## monoclinic Bi2Ga2Hg (space group C2/m)
ML-r²SCAN+rVV10 results
(ρλ)_max (worst transport axis): 21.3 ×10⁻¹⁶ Ω m²

## orthorhombic SSe (space group P212121)
ML-r²SCAN+rVV10 results
elastic constant C13: 5 GPa